Calculated results with some random noise added

* alpha-quartz SiO2 [P3221], Mg-on-Si substitution paired with Sn at a site normally held by Si at nearest-neighbour distance: approximate HSE06 (remark: the host may rearrange around Mg_Si–Sn_Si(0); the host may rearrange around Mg_Si(0)) binding energy for Mg_Si(0) + Sn_Si(0) → Mg_Si–Sn_Si(0) 1.08 eV